Estimated by a model fitted to DFT

Compound, Functional, Remark, Work of separation W_sep [J/m²]
Lu(10-11) (P63/mmc) with an Y2C(10-14) (R-3m) overlayer, ML-r2SCAN+rVV10, -, 1.91
SrCl2(111) (Fm-3m) with a GeTe(110) (Fm-3m) overlayer, ML-r2SCAN+rVV10, -, 0.27
BP(100) (F-43m) with a Cu2HgSiTe4(001) (I-42m) overlayer, ML-r2SCAN+rVV10, -, 1.41
P4/mmm MnPt(001) on Fm-3m Rh(100), ML-r2SCAN+rVV10, -, 5.03
SiO2(10-10) (P3221) with a TaSb2(20-1) (C2/m) overlayer, ML-r2SCAN+rVV10, this method failed a lab check: work of separation, 1.51
LaAlO3(11-20) (R-3c) with a Hf5Si3(10-10) (P63/mcm) overlayer, ML-r2SCAN+rVV10, this method failed a lab check: work of separation, 2.47
CaIr2P2(0001) (P3221) with a WS2(0001) (P63/mmc) overlayer, ML-r2SCAN+rVV10, -, 0.64
Pmmn Cu3Ge(001) on I41/amd YSi2(001), ML-r2SCAN+rVV10, -, 2.16
NbSi2(0001) (P6222) with a TiSe(10-10) (P63/mmc) overlayer, ML-r2SCAN+rVV10, -, 1.95
TiIr3(110) (Pm-3m) with a ZrMo2(110) (Fd-3m) overlayer, ML-r2SCAN+rVV10, -, 6.37
FeNi3(100) (Pm-3m) with a Cu15Si4(100) (I-43d) overlayer, ML-r2SCAN+rVV10, -, 4.09
Pm-3n Nb3Au(111) on P63/m Si3N4(0001), ML-r2SCAN+rVV10, this method failed a lab check: work of separation, 3.94
NaBr(110) (Fm-3m) with a Ca3BiN(100) (Pm-3m) overlayer, ML-r2SCAN+rVV10, -, 0.46
HfN(100) (Fm-3m) with a TiH2(112) (I4/mmm) overlayer, ML-r2SCAN+rVV10, -, 1.92
Ag2SO4(111) (Fddd) with an AuSn4(001) (Ccce) overlayer, ML-r2SCAN+rVV10, this method failed a lab check: work of separation, 0.82
Sr(111) bonded to ZrSiO4(101), ML-r2SCAN+rVV10, this method failed a lab check: a work of adhesion's change between two substrates, 1.4